Approximate values: calculated results with some random noise added.

With approximate DFT-r2SCAN, the activation barrier for 3D migration (upper bound) for Br migration by the interstitial mechanism in SnO2 (P42/mnm, rutile, charge -1) (remark: In r2SCAN a form with the displaced host atom further from the guest, or the host further rearranged, lies up to 0.5 eV below the lowest compact form) is 0.5 eV.
If you need the activation barrier for 3D migration (upper bound) for S_i migration in wurtzite BeO (P63mc, charge state +2), approximate DFT-r2SCAN gives 1.42 eV.
If you need the activation barrier for 3D migration (upper bound) for Sn migration by the vacancy mechanism in SiC (P63mc, 4H, on Si's site, paired with a vacancy of Si, charge -2, unpaired electrons: 2), approximate DFT-r2SCAN gives about 4.3 eV.
For In_i migration in α-quartz GeO2 (P3121, charge state +1) (remark: The lowest form's or the saddle's largest moves, in the smaller cell and then in HSE06, add up to over 0.8 Å, so HSE06's value is less sure), we find the approximate DFT-r2SCAN activation barrier for 3D migration (upper bound) to be 1.55 eV.
The table lists the approximate DFT-r2SCAN upper bound on the migration barrier in the (0 0 1) plane for F migration by the interstitial mechanism in InGaZnO4 (P2/m, ordered crystalline, charge -1) as 1.04 eV.
Within the approximate DFT-r2SCAN approximation, the activation barrier for 3D migration (upper bound) for B_i migration in hcp Ti (P63/mmc) takes the value 1.6 eV.
We report the approximate DFT-r2SCAN activation barrier for 3D migration (upper bound) for P_i migration in θ-Al2O3 (C2/m, charge state +5) (remark: r2SCAN's barrier changed by +0.41 eV from the smaller supercell to the larger, so it may not be converged in the cell's size; In r2SCAN a form with the displaced host atom further from the guest, or the host further rearranged, lies up to 0.6 eV below the lowest compact form) as 3.31 eV.
The approximate DFT-r2SCAN result for the activation barrier for 3D migration (upper bound) of C migration by the vacancy mechanism in BeO (P63mc, wurtzite, on O's site, paired with a vacancy of O, charge 0) is about 4.21 eV.
If approximate DFT-r2SCAN is used for B_i migration in Ru, the resulting activation barrier for 3D migration (upper bound) is 1.8 eV.
Next is Ag_i migration in ordered ferroelectric HfZrO4 (Pc, charge state +2, unpaired electrons: 1), where approximate DFT-r2SCAN puts the activation barrier for 3D migration (upper bound) at about 2.47 eV.
Within the approximate DFT-r2SCAN approximation, the upper bound on the migration barrier in the (0 1 0) plane for Mn_i migration in ordered ferroelectric HfZrO4 (Pc, charge state +3, unpaired electrons: 4) takes the value 3.00 eV.
Next is Pd migration by the interstitial mechanism in HfSiO4 (I41/amd, zircon-type, charge 0), where approximate DFT-r2SCAN puts the activation barrier for 3D migration (upper bound) at about 2.04 eV.
When diffusion of the Al_Hf-V_Hf complex in polar orthorhombic HfO2 (Pca21, charge state -5) (remark: The guest and the vacancy have formal charges of one sign, so they may repel, and be kept together only by the definition) is treated with approximate DFT-r2SCAN, the activation barrier for 3D migration (upper bound) is about 3.30 eV.
Approximate DFT-r2SCAN | Ca_i migration in monoclinic ZrO2 (P21/c, charge state +2) | activation barrier for 3D migration (upper bound) | about 2.5 eV
Approximate DFT-r2SCAN puts the activation barrier for 3D migration (upper bound) for K_i migration in β-Ga2O3 (C2/m, charge state +1) at about 2.78 eV.
Note that the approximate DFT-r2SCAN activation barrier for 3D migration (upper bound) for H_i migration in β-Ga2O3 (C2/m, charge state +1) is about 1.7 eV.
